A fitted model's guesses for possibly hypothetical materials (not first-principles results):

Crystal & Functional & Remark & Result \\
\hline
junction between β-AlIn$_{0.25}$Ga$_{0.75}$O$_{3}$ and β-(In$_{0.25}$Ga$_{0.75}$)$_{2}$O$_{3}$ on a (001) β-AlIn$_{0.5}$Ga$_{0.5}$O$_{3}$ substrate & an ML model of a dielectric-dependent hybrid with spin–orbit coupling & this method failed a lab check & conduction band offset (β-In$_{0.5}$Ga$_{1.5}$O$_{3}$ relative to β-AlIn$_{0.25}$Ga$_{0.75}$O$_{3}$) -0.81 eV \\
junction between K$_{0.5}$Na$_{0.5}$Ta$_{0.5}$Nb$_{0.5}$O$_{3}$ and NaSbO$_{3}$ on a (001) LaSc$_{0.25}$In$_{0.75}$O$_{3}$ substrate & an ML model of a dielectric-dependent hybrid with spin–orbit coupling & this method failed a lab check & conduction band offset (NaSbO$_{3}$ relative to K$_{0.5}$Na$_{0.5}$Ta$_{0.5}$Nb$_{0.5}$O$_{3}$) -1.20 eV \\
junction between CaZrO$_{3}$ and BaTiO$_{3}$ on a (001) AgNbO$_{3}$ substrate & an ML model of a dielectric-dependent hybrid with spin–orbit coupling & this method failed a lab check & conduction band offset (BaTiO$_{3}$ relative to CaZrO$_{3}$) -2.23 eV \\
junction between La$_{0.5}$Bi$_{0.5}$GaO$_{3}$ and BiLuO$_{3}$ on a (001) NdGaO$_{3}$ substrate & an ML model of a dielectric-dependent hybrid with spin–orbit coupling & this method failed a lab check & conduction band offset (BiLuO$_{3}$ relative to La$_{0.5}$Bi$_{0.5}$GaO$_{3}$) 0.02 eV \\
LaScO3/KTaO3 on PrScO3(001) & an ML model of a dielectric-dependent hybrid with spin–orbit coupling & this method failed a lab check & conduction band offset (KTaO$_{3}$ relative to LaScO$_{3}$) -2.50 eV \\
junction between La$_{0.5}$Bi$_{0.5}$Sc$_{0.75}$In$_{0.25}$O$_{3}$ and KTaO$_{3}$ on a (001) KNbO$_{3}$ substrate & an ML model of a dielectric-dependent hybrid with spin–orbit coupling & this method failed a lab check & conduction band offset (KTaO$_{3}$ relative to La$_{0.5}$Bi$_{0.5}$Sc$_{0.75}$In$_{0.25}$O$_{3}$) -1.09 eV \\
junction between K$_{0.5}$Na$_{0.5}$NbO$_{3}$ and BaGeO$_{3}$ on a (001) KTa$_{0.75}$Nb$_{0.25}$O$_{3}$ substrate & an ML model of a dielectric-dependent hybrid with spin–orbit coupling & this method failed a lab check & conduction band offset (BaGeO$_{3}$ relative to K$_{0.5}$Na$_{0.5}$NbO$_{3}$) -1.17 eV \\
junction between β-(In$_{0.25}$Ga$_{0.75}$)$_{2}$O$_{3}$ and β-(Al$_{0.125}$Ga$_{0.875}$)$_{2}$O$_{3}$ on a (010) β-Ga$_{2}$O$_{3}$ substrate & an ML model of a dielectric-dependent hybrid with spin–orbit coupling & this method failed a lab check & conduction band offset (β-Al$_{0.25}$Ga$_{1.75}$O$_{3}$ relative to β-In$_{0.5}$Ga$_{1.5}$O$_{3}$) 0.75 eV \\
junction between β-AlIn$_{0.25}$Ga$_{0.75}$O$_{3}$ and β-In$_{2}$O$_{3}$ on a (−201) β-Al$_{0.5}$In$_{0.25}$Ga$_{1.25}$O$_{3}$ substrate & an ML model of a dielectric-dependent hybrid with spin–orbit coupling & this method failed a lab check & conduction band offset (β-In$_{2}$O$_{3}$ relative to β-AlIn$_{0.25}$Ga$_{0.75}$O$_{3}$) -1.48 eV \\
junction between PbSnO$_{3}$ and BaTiO$_{3}$ on a (001) Ba$_{0.5}$Sr$_{0.5}$Sn$_{0.25}$Ti$_{0.75}$O$_{3}$ substrate & an ML model of a dielectric-dependent hybrid with spin–orbit coupling & this method failed a lab check & conduction band offset (BaTiO$_{3}$ relative to PbSnO$_{3}$) -0.21 eV \\
junction between β-Al$_{1.25}$In$_{0.25}$Ga$_{0.5}$O$_{3}$ and β-(Al$_{0.75}$Ga$_{0.25}$)$_{2}$O$_{3}$ on a (−201) β-Al$_{0.25}$In$_{0.25}$Ga$_{1.5}$O$_{3}$ substrate & an ML model of a dielectric-dependent hybrid with spin–orbit coupling & this method failed a lab check & conduction band offset (β-Al$_{1.5}$Ga$_{0.5}$O$_{3}$ relative to β-Al$_{1.25}$In$_{0.25}$Ga$_{0.5}$O$_{3}$) 0.37 eV \\
β-AlIn0.25Ga0.75O3/β-Al1.25In0.25Ga0.5O3 on β-In2O3(010) & an ML model of a dielectric-dependent hybrid with spin–orbit coupling & this method failed a lab check & conduction band offset (β-Al$_{1.25}$In$_{0.25}$Ga$_{0.5}$O$_{3}$ relative to β-AlIn$_{0.25}$Ga$_{0.75}$O$_{3}$) 0.10 eV \\
junction between β-Al$_{0.75}$In$_{0.5}$Ga$_{0.75}$O$_{3}$ and β-(Al$_{0.625}$Ga$_{0.375}$)$_{2}$O$_{3}$ on a (010) β-AlIn$_{0.25}$Ga$_{0.75}$O$_{3}$ substrate & an ML model of a dielectric-dependent hybrid with spin–orbit coupling & this method failed a lab check & conduction band offset (β-Al$_{1.25}$Ga$_{0.75}$O$_{3}$ relative to β-Al$_{0.75}$In$_{0.5}$Ga$_{0.75}$O$_{3}$) 1.40 eV \\
β-Al0.25In0.5Ga1.25O3/β-AlIn0.5Ga0.5O3 on β-Al0.5Ga1.5O3(001) & an ML model of a dielectric-dependent hybrid with spin–orbit coupling & this method failed a lab check & conduction band offset (β-AlIn$_{0.5}$Ga$_{0.5}$O$_{3}$ relative to β-Al$_{0.25}$In$_{0.5}$Ga$_{1.25}$O$_{3}$) 0.32 eV \\
junction between β-(In$_{0.25}$Ga$_{0.75}$)$_{2}$O$_{3}$ and β-(In$_{0.125}$Ga$_{0.875}$)$_{2}$O$_{3}$ on a (010) β-Al$_{0.75}$Ga$_{1.25}$O$_{3}$ substrate & an ML model of a dielectric-dependent hybrid with spin–orbit coupling & this method failed a lab check & conduction band offset (β-In$_{0.25}$Ga$_{1.75}$O$_{3}$ relative to β-In$_{0.5}$Ga$_{1.5}$O$_{3}$) 0.29 eV \\
junction between Ba$_{0.5}$Sr$_{0.5}$Hf$_{0.75}$Ti$_{0.25}$O$_{3}$ and BaZr$_{0.25}$Ti$_{0.75}$O$_{3}$ on a (001) BaSnO$_{3}$ substrate & an ML model of a dielectric-dependent hybrid with spin–orbit coupling & this method failed a lab check & conduction band offset (BaZr$_{0.25}$Ti$_{0.75}$O$_{3}$ relative to Ba$_{0.5}$Sr$_{0.5}$Hf$_{0.75}$Ti$_{0.25}$O$_{3}$) -0.93 eV \\